HfZr$_{2}$GeO$_{8}$ [I$\bar{4}$2m]; ML-r2SCAN + spin-orbit coupling; conduction band spin-splitting energy 3 meV
Ba$_{4}$Hf$_{7}$BF$_{39}$ [P4$_{1}$22]; ML-r2SCAN + spin-orbit coupling; conduction band spin-splitting energy 0 meV